Surrogate-model predictions

{"compound": "4H-SiC", "system": "Mg_C–Sc_Si complex", "method": "ML-hybrid DFT (HSE06)", "remark": "shallow levels aren't counted", "charge-state transition level (+/2+) under the CBM [eV]": 2.62}
{"compound": "monoclinic HfO2", "space_group": "P21/c", "system": "Lu on Hf's site next to Na on Hf's site", "method": "ML-hybrid DFT (HSE06)", "remark": "shallow levels aren't counted", "charge-state transition level (0/+) under the CBM [eV]": 5.19}